Formula & Space group & Functional & Electron Fröhlich coupling constant \\
\hline
monoclinic BaB₂Te₄ & Cc, No. 9 & ML-r2SCAN & 1.84 \\